formula & symmetry & method & incompressibility [GPa] \\
\hline
scandium rhodium antimonide ScRh$_{9}$Sb$_{2}$ & Pmmn & ML-r2SCAN & 217 \\